Machine-learning estimates, not calculations

tetragonal Nb5Se4(110)/MAX-phase V2GaC(0001) by estimated r2SCAN+rVV10 => interfacial work of separation 2.8 J m-2